According to ML-r2SCAN+rVV10 with HSE06 band edges, Cmcm HfSi2(001) on P42/mnm MgF2(110) (remark: this method failed a lab check) has an electron barrier of 2.47 eV.